Machine-learning estimates for possibly hypothetical materials (not first-principles results)

ML-r2SCAN+rVV10 run on Ba3Al2Se6 [R3], neutral Se vacancy, Se-rich finished: energy of formation = 3.36 eV
ML-r²SCAN run on Ag2HgSe2 [P21/c], neutral Ag vacancy, Ag-rich finished: energy of formation = 0.69 eV
ML-r²SCAN run on Mg2Ni3P [P6_3/mmc], neutral V_Ni center, Ni-rich finished: energy of formation = 1.20 eV
ML-r²SCAN run on LuFe4Ge2 [P4_2/mnm], neutral V_Fe center, Fe-rich finished: energy of formation = 1.07 eV
ML-r²SCAN run on Ca2W2N5 [Pmmm], neutral V_N center, N-rich finished: energy of formation = 1.82 eV
ML-r2SCAN+U run on MgVO(IrO4) [P21/m], neutral O vacancy, O-rich finished: energy of formation = 3.76 eV
ML-HSE run on C6H6AgNO2 [P2_1/c], neutral V_O center, O-rich finished: energy of formation = 2.74 eV
ML-r²SCAN run on LuV2FeIrO8 [I4_1/amd], neutral Vac_O center, O-rich finished: energy of formation = 4.13 eV
ML-r2SCAN+rVV10 run on Sc3SbS6 [P2_1], neutral V_S center, S-rich finished: energy of formation = 2.31 eV
ML-r²SCAN run on SrTiO4 [C2/c], neutral V_Ti center, Ti-rich finished: energy of formation = 13.18 eV
ML-r2SCAN+rVV10 run on CsEuO2 [P63/mmc], neutral O vacancy, O-rich finished: energy of formation = 4.85 eV
ML-r²SCAN run on Ca3SnPb3O8 [Fm-3m], neutral V_Pb center, Pb-rich finished: energy of formation = 3.07 eV
ML-r²SCAN run on GeB2O5 [P1], neutral V_B center, B-rich finished: energy of formation = 9.53 eV
ML-r²SCAN run on InTi4N3 [P6_3/mmc], neutral V_In center, In-rich finished: energy of formation = 2.09 eV
ML-r²SCAN run on PaO(PO4) [Pca2_1], neutral V_O center, O-rich finished: energy of formation = 4.35 eV
ML-r²SCAN run on SnMnGe [P4/nmm], neutral Mn vacancy, Mn-rich finished: energy of formation = 0.87 eV
ML-r2SCAN+rVV10 run on Ti6Nb3V4As2S6 [Amm2], neutral Vac_S center, S-rich finished: energy of formation = 3.91 eV
ML-r²SCAN run on ordered In2.5Ga0.5Sn2 [P4/mmm], neutral V_Sn center, Sn-rich finished: energy of formation = 0.08 eV
ML-r²SCAN run on Li2BeSiC2 [I-42d], neutral V_Si center, Si-rich finished: energy of formation = 4.85 eV
ML-r²SCAN run on UTi4N6 [Cmcm], neutral V_N center, N-rich finished: energy of formation = 2.88 eV
ML-r²SCAN run on CuTiTe2 [P2_1/m], neutral V_Cu center, Cu-rich finished: energy of formation = -0.02 eV
ML-r²SCAN run on Ca2DyNbO6 [P2_1/c], neutral V_O center, O-rich finished: energy of formation = 6.88 eV
ML-r²SCAN run on CdZnGa4S8 [P-4], neutral V_S center, S-rich finished: energy of formation = 2.60 eV
ML-r²SCAN run on Sr3Cu3H4F8 [P2], neutral V_Sr center, Sr-rich finished: energy of formation = 6.60 eV
ML-r²SCAN run on MgMnCu4Se [R-3], neutral Se vacancy, Se-rich finished: energy of formation = 2.54 eV
ML-r²SCAN run on Ru8N [I4/mmm], neutral V_Ru center, Ru-rich finished: energy of formation = 1.62 eV
ML-r²SCAN run on Cu2HgSiTe2S2 [C2], neutral V_Cu center, Cu-rich finished: energy of formation = 0.18 eV
ML-r²SCAN run on Y3InN [Pm-3m], neutral V_In center, In-rich finished: energy of formation = 4.28 eV
ML-r2SCAN+rVV10 run on FeAl3Sb4 [P-4m2], neutral V_Sb center, Sb-rich finished: energy of formation = 2.70 eV
ML-HSE06+D3 run on LuGeTe3 [P-31c], neutral Te vacancy, Te-rich finished: energy of formation = 1.97 eV
ML-r²SCAN run on Ba2Pt5Si [I4mm], neutral Pt vacancy, Pt-rich finished: energy of formation = 0.76 eV
ML-r²SCAN run on Pd6TlBi11 [Cm], neutral V_Bi center, Bi-rich finished: energy of formation = 0.92 eV